Estimates, from a fitted model

As discussed, the ML-estimated band gap of K2PdSe2 is 1.4 eV.
% Y2Se2.97S0.03: ML-estimated bandgap = 2.00 eV
IIRC the ML-estimated band-gap energy of K2W2Te2O11 is around 3.70 electron-volts.
The ML-estimated band gap of AgAl0.3Mn0.7Te2 (No. 122) is usually quoted as 2.66 electron-volts.